Estimated by a model fitted to DFT

Compound, Method, Remark, Interfacial work of separation [J/m2]
WC-type MoP (10-11)/tetragonal AgGaS2 (103) interface, ML-predicted r2SCAN+rVV10, this method failed a lab check: work of separation, 1.6
cubic ScAl3 (110)/rhombohedral KTbS2 (10-14) interface, ML-predicted r2SCAN+rVV10, this method failed a lab check: work of separation, 1.2